Surrogate-model predictions

estimated r2SCAN+rVV10 gives Im-3m V(100) on Pbca PdSe2(001) (remark: this method failed a lab check: work of separation) a work per unit area to separate the interface into two free surfaces of 3.42 J m⁻². estimated r2SCAN+rVV10 gives an Ir(001)/YTaO₄(−111) stack (remark: this method failed a lab check: a work of adhesion's change between two substrates) a reversible work per unit area to separate the interface into two free surfaces of 1.38 J m⁻². estimated r2SCAN+rVV10 predicts that Ca₂AsI(0001)/GaSb(110) has a work per unit area to separate the interface into two free surfaces of 0.17 J m⁻². estimated r2SCAN+rVV10 gives SmRh(110)/AlInAs₂(001) [zincblende (100)] (remark: this method failed a lab check: work of separation) a work per unit area to separate the interface into two free surfaces of 1.83 J m⁻². estimated r2SCAN+rVV10 predicts that P63/mmc Be(0001) on P-3m1 PtS2(0001) (remark: this method failed a lab check: work of separation) has a work per unit area to separate the interface into two free surfaces of 0.67 J m⁻². estimated r2SCAN+rVV10 predicts that Pt₂Ge₃(100)/V₃Sn(111) has a work per unit area to separate the interface into two free surfaces of 4.22 J m⁻². estimated r2SCAN+rVV10 gives LaCd(110)/ZrIr₃(111) a work per unit area to separate the interface into two free surfaces of 3.27 J m⁻². estimated r2SCAN+rVV10 predicts that NdB₆(111)/SnSe₂(0001) (remark: this method failed a lab check: work of separation) has a work per unit area to separate the interface into two free surfaces of 0.65 J m⁻². estimated r2SCAN+rVV10 gives Ti₅Si₃(0001)/ZrSe₂(0001) (remark: this method failed a lab check: work of separation) a work per unit area to separate the interface into two free surfaces of 1.8 J m⁻². estimated r2SCAN+rVV10 predicts that HfB₂(10-11)/MgH₂(110) (remark: this method failed a lab check: work of separation) has a work per unit area to separate the interface into two free surfaces of 1.63 J m⁻². estimated r2SCAN+rVV10 predicts that a TiN(001)/MoO₂(010) stack (remark: this method has passed no lab check, and failed one on pairs that react) has a reversible work per unit area to separate the interface into two free surfaces of 1.71 J m⁻². estimated r2SCAN+rVV10 predicts that WSi₂(001)/ThNi₂(10-11) has a work per unit area to separate the interface into two free surfaces of 3.51 J m⁻². estimated r2SCAN+rVV10 predicts that LaCrO₃(001)/YAlO₃(001) has a work per unit area to separate the interface into two free surfaces of 3.51 J m⁻². estimated r2SCAN+rVV10 gives CdSiAs₂(110)/LaSeF(10-12) a work per unit area to separate the interface into two free surfaces of 0.86 J m⁻². estimated r2SCAN+rVV10 predicts that TaS₂(0001)/NdMg₂(111) has a work per unit area to separate the interface into two free surfaces of 2.44 J m⁻². estimated r2SCAN+rVV10 predicts that MnPt(101)/Ir₄Si₅(001) has a work per unit area to separate the interface into two free surfaces of 3.03 J m⁻². estimated r2SCAN+rVV10 predicts that TaAs(001)/CaGeN₂(001) (remark: this method failed a lab check: work of separation) has a work per unit area to separate the interface into two free surfaces of 3.25 J m⁻². estimated r2SCAN+rVV10 gives ZrIr₃(111)/BiGaO₃(010) (remark: this method failed a lab check: work of separation) a work per unit area to separate the interface into two free surfaces of 1.18 J m⁻². estimated r2SCAN+rVV10 gives RuAl₂(001)/SrSi₆N₈(010) a work per unit area to separate the interface into two free surfaces of 2.32 J m⁻². estimated r2SCAN+rVV10 gives P63/mmc CuS(0001) on I4/mmm TiAl3(112) a work per unit area to separate the interface into two free surfaces of 1.94 J m⁻². estimated r2SCAN+rVV10 predicts that Fe(110)/V₃B₂(110) has a work per unit area to separate the interface into two free surfaces of 5.37 J m⁻². estimated r2SCAN+rVV10 gives P63/m Nb3Se4(10-10) on F-43m TiPtGe(110) (remark: this method failed a lab check: work of separation) a work per unit area to separate the interface into two free surfaces of 1.73 J m⁻². estimated r2SCAN+rVV10 predicts that LaRh₂(100)/As(0001) has a work per unit area to separate the interface into two free surfaces of 1.82 J m⁻². estimated r2SCAN+rVV10 predicts that PrCd(110)/NiB(110) has a work per unit area to separate the interface into two free surfaces of 3.08 J m⁻². estimated r2SCAN+rVV10 predicts that I4/mmm TiH2(101) on 4H SiC(10-10) (remark: this method failed a lab check: work of separation) has a work per unit area to separate the interface into two free surfaces of 2.59 J m⁻². estimated r2SCAN+rVV10 gives Pm-3m FeRh(100) on C2/m Ni3Sn4(100) a work per unit area to separate the interface into two free surfaces of 3.77 J m⁻². estimated r2SCAN+rVV10 gives Ta₂AlC(0001)/LaAsTe(101) (remark: this method failed a lab check: work of separation) a work per unit area to separate the interface into two free surfaces of 2.05 J m⁻². estimated r2SCAN+rVV10 gives PdCoO₂(01-12)/GaAs(110) (remark: this method failed a lab check: work of separation) a work per unit area to separate the interface into two free surfaces of 0.9 J m⁻². estimated r2SCAN+rVV10 gives C2/m In2Ge2O7(010) on Fm-3m BaTe(100) a work per unit area to separate the interface into two free surfaces of 1.14 J m⁻². estimated r2SCAN+rVV10 predicts that Pmc21 AlInN2(010) [wurtzite (10-10)] on I41/amd TiO2(101) has a work per unit area to separate the interface into two free surfaces of 1.94 J m⁻². estimated r2SCAN+rVV10 gives Fm-3m NiSi2(110) on Pnnm PtO2(100) (remark: this method failed a lab check: work of separation) a work per unit area to separate the interface into two free surfaces of 4.34 J m⁻². estimated r2SCAN+rVV10 gives hexagonal Co(0001)/hexagonal MoS₂(0001) (remark: this method failed a lab check: work of separation) a work per unit area to separate the interface into two free surfaces of 1.17 J m⁻².